Crystal; Symmetry; Method; Product of resistivity and mean free path [×10⁻¹⁶ Ω m²]
LaMgAl; P-62m; ML-r²SCAN; 91